Estimates from a network trained on simulations for known or invented materials.

[ML-r2SCAN] (001) Be2TaBO6 surface in No. 72: valence band maximum below the vacuum level = 7.50 eV
[ML-r2SCAN+rVV10] trigonal NiTe2 (0001) on hexagonal CdSe (10-10) (remark: this method failed a lab check): ideal work of separation = 0.35 J m⁻²